Surrogate-model predictions for known or invented materials (not calculations).

compound  symmetry  system  theory  result
GaTaO4  C2/m  (001) surface  an ML model of the study of adsorption in HSE06 (starting from r2SCAN's structures)  adsorption energy of OH by HSE06 2.24 eV
cubic Pt  P4132, no. 213  (110) surface plane  an ML model of the study of adsorption in HSE06+D4 (starting from r2SCAN's structures)  adsorption energy of H by HSE06+D4 -0.83 eV
tetragonal Ni12Sb3Zn  P4/mmm, no. 123  (201) surface plane  ML-RPBE  adsorption energy of HCOO by RPBE -1.05 eV
monoclinic CdRb2S4Sn  C2/c, no. 15  (011) surface plane  an ML model of the study of adsorption in HSE06+D4 (starting from r2SCAN's structures)  adsorption energy of O by HSE06+D4 2.10 eV
orthorhombic Ag2SrZn  Cmcm, no. 63  (023) surface plane  ML-BEEF-vdW, on RPBE's structures  adsorption energy of S by BEEF-vdW -1.98 eV
Sc2KTe  P63/mmc  (10-10) surface  ML-r2SCAN  adsorption energy of NH2 by r2SCAN -1.68 eV
tetragonal Re3Ru3Ti2W12  P-42m, no. 111  (001) surface plane  ML-RPBE  adsorption energy of H by RPBE -0.64 eV
Y3B  P6322  (11-20) surface  ML-RPBE  adsorption energy of CO by RPBE -2.65 eV